Surrogate-model predictions

Q: What does ML-estimated r2SCAN+rVV10 give for a TaN (10-10) [P-62m]/Al5C3N (0001) junction (remark: this method failed a lab check: work of separation)?
A: The interface separation energy is 2.77 J/m^2.

Task: estimate the ML-estimated r2SCAN+rVV10 result for Pmc21 AlInN2(100) [wurtzite (11-20)] on I41/amd TiO2(101).
Answer: interface separation energy 1.35 J/m^2

Task: estimate the ML-estimated r2SCAN+rVV10 result for a hexagonal La (0001)/VIr3 (110) junction.
Answer: interface separation energy 4.44 J/m^2

Task: estimate the ML-estimated r2SCAN+rVV10 result for Ag (111)/SrO (110) (remark: this method failed a lab check: a work of adhesion's change between two substrates).
Answer: work of interfacial separation per unit area 1.02 J/m^2

Q: What does ML-estimated r2SCAN+rVV10 give for a BaHBr (001)/BaSnO3 (100) junction?
A: The interface separation energy is 0.51 J/m^2.

Q: What does ML-estimated r2SCAN+rVV10 give for a V2AlC (0001)/LaCu2 (0001) junction?
A: The interface separation energy is 3.78 J/m^2.

Q: What does ML-estimated r2SCAN+rVV10 give for a Ru (10-11)/Ba4As2O (101) junction (remark: this method failed a lab check: work of separation)?
A: The interface separation energy is 1.92 J/m^2.

Task: estimate the ML-estimated r2SCAN+rVV10 result for a LaPb3 (110)/NiS (10-11) junction.
Answer: interface separation energy 1.86 J/m^2

Q: What does ML-estimated r2SCAN+rVV10 give for a ScRh3 (111)/AlF3 (0001) junction (remark: this method failed a lab check: work of separation)?
A: The interface separation energy is 1.03 J/m^2.

Q: What does ML-estimated r2SCAN+rVV10 give for a Na (100)/Sm2O2Se (01-11) junction (remark: this method failed a lab check: work of separation)?
A: The interface separation energy is 0.64 J/m^2.

Task: estimate the ML-estimated r2SCAN+rVV10 result for a Cr (110)/ZrB12 (110) junction.
Answer: interface separation energy 5.25 J/m^2

Q: What does ML-estimated r2SCAN+rVV10 give for a β-W (111)/Ti8C5 (0001) junction?
A: The interface separation energy is 5.3 J/m^2.

Task: estimate the ML-estimated r2SCAN+rVV10 result for a Zr3GeO8 (101)/ScAlN2 (100) [wurtzite (11-20)] junction.
Answer: interface separation energy 2.06 J/m^2

Task: estimate the ML-estimated r2SCAN+rVV10 result for a B (10-11)/SrO (100) junction.
Answer: interface separation energy 1.6 J/m^2

Task: estimate the ML-estimated r2SCAN+rVV10 result for a Sc2C (0001)/Hf (10-11) junction.
Answer: interface separation energy 3.03 J/m^2

Q: What does ML-estimated r2SCAN+rVV10 give for Sn(100) on ZrO2(100) (polar orthorhombic hafnia structure) (remark: this method failed a lab check: a work of adhesion's change between two substrates)?
A: The work of interfacial separation per unit area is 0.48 J/m^2.